Estimates, from a fitted model

Columns: ML-estimated band gap [electron volts]; ML-estimated formation enthalpy [eV per atom]; ML-estimated total thermal conductivity [W/(cm K)]; ML-estimated Debye temperature [K]; ML-estimated highest phonon frequency [cm⁻¹]
Ca0.96Sn0.04O | 5.75 -3.23 0.11 622 372
CsCd4Ga5O12 | 2.91 -1.89 0.041 341 745
Cl1 Cr3 O4 | 2.59 -2.18 0.077 511 683
Zn0.97Cd0.03SiP2 | 2.17 -0.42 0.17 459 498
Bi1 I1 K2 O5 | 3.10 -1.23 0.009 226 725
F8 Ni3 Rh1 Se6 | 1.61 -1.36 0.015 274 500
Bi1 Ca3 F3 O3 | 3.91 -3.18 0.019 375 578
Li1 Sc1 Se1 Te3 Zn2 | 1.61 -0.97 0.017 197 336
Pr3Zn4As3O4 | 1.79 -1.93 0.027 317 456
Ag3SBr0.24I0.76 [Pm-3m] | 1.01 -0.20 0.0024 139 282
Ba2.1Sr4.9B3O9F5 | 5.53 -3.45 0.017 347 1322
MnScAsO6 | 2.46 -2.32 0.061 628 785
HN0.97S0.03O3 | 4.63 -0.46 0.019 266 2908
Mo0.77W0.23S2 | 1.98 -0.96 0.71 300 469
In2 Sb3 Te14 Zn3 | 0.75 -0.26 0.0058 168 195
Al3 As4 In1 | 2.10 -0.51 0.11 341 368
K3Y0.99La0.01P2O8 | 7.56 -2.95 0.018 419 1112
Sb2Te2.3S0.7 | 0.43 -0.17 0.009 173 201
Li2 S10 Sn1 Ti3 Zn1 | 0.95 -1.25 0.010 335 427
Ag1 Cl6 Cs2 V1 | 2.35 -1.74 0.0059 166 332
PbSn0.28Sb1.72Te4 | 0.27 -0.23 0.0065 162 156
K4 Rb6 S25 | 2.51 -0.71 0.010 189 500
Br1 Ce1 Nb1 O4 [Pc] | 2.51 -3.07 0.020 331 793
Fe0.9Ba0.1Se | 0.60 -0.57 0.015 206 288